A fitted model's guesses for known or invented materials (not simulated directly).

ML-r2SCAN+rVV10 run on triclinic cadmium bismuth arsenide (Cd3Bi4As2) (space group No. 2) finished: reflectance (550 nm) = 61.2 %
ML-r²SCAN run on tetragonal Y-Cu-In compound Y5Cu4In (space group No. 123) finished: reflectance (550 nm) = 43.2 %